## PbHfO3/Ba0.5Sr0.5ZrO3 on KNbO3(001)
an ML model of a dielectric-dependent hybrid + spin-orbit coupling results
remark: this method failed a lab check
VBM of PbHfO3 relative to Ba0.5Sr0.5ZrO3: 1.12 eV

## glassy (La2O3)0.351(WO3)0.649
ML-r2SCAN with HSE06's shift results
remark: a learned potential made the glass; this method failed a lab check
estimated Tauc band gap: 4.50 eV

## glassy Ge9Sb21Se60S10 (at.%)
ML-r2SCAN results
remark: a learned potential made the glass
dielectric constant κ (static): 15.9

## SrAgRhGe2 (space group P4/nmm)
ML-r2SCAN results
E_form: -0.55 eV atom⁻¹